Surrogate-model predictions

## P63/mmc Ti3AlC2(0001) on Fm-3m NdTe(100)
ML-r²SCAN+rVV10 results
work of separation W_sep: 2.1 J/m²

## tetragonal YSi2(103)/Fe(110)
ML-r²SCAN+rVV10 results
work of separation W_sep: 3.47 J/m²

## Rh2P(100)/Bi4Te3(10-11)
ML-r²SCAN+rVV10 results
remark: this method failed a lab check: work of separation
work of separation W_sep: 2.85 J/m²

## I-4 ZnAl2Te4(100) on I-42d AgAlS2(101)
ML-r²SCAN+rVV10 results
work of separation W_sep: 0.44 J/m²